Estimates for ideal, clean interfaces

{"formula": "P-1 CaGe2O5(010) on I4/mcm AgAuF4(101)", "xc": "surrogate r2SCAN+rVV10", "work of separation [J/m²]": 1.06}
{"formula": "Fm-3m Ni(100) on Fm-3m Al(100)", "xc": "surrogate r2SCAN+rVV10", "work of separation [J/m²]": 4.76}
{"formula": "germanium dioxide (10-10) [P3_121]/InGaO3(0001) [P6_3/mmc] interface", "xc": "surrogate r2SCAN+rVV10", "work of separation [J/m²]": 2.42}
{"formula": "IrGe4(10-11) [P3_121]/yttrium hexaboride (110) [Pm-3m] interface", "xc": "surrogate r2SCAN+rVV10", "work of separation [J/m²]": 1.93}
{"formula": "trititanium aluminide (10-10) [P6_3/mmc]/hafnium dihydride (101) [I4/mmm] interface", "xc": "surrogate r2SCAN+rVV10", "work of separation [J/m²]": 3.18}
{"formula": "cesium(110) [Im-3m]/titanium nitride (100) [Fm-3m] interface", "xc": "surrogate r2SCAN+rVV10", "work of separation [J/m²]": 0.34}
{"formula": "potassium magnesium fluoride (110) [Pm-3m]/gallium arsenide (110) [F-43m] interface", "xc": "surrogate r2SCAN+rVV10", "work of separation [J/m²]": 0.79}
{"formula": "Fm-3m ZrC(100) on Fd-3m Si(111)", "xc": "surrogate r2SCAN+rVV10", "remark": "this method failed a lab check: work of separation", "work of separation [J/m²]": 2.85}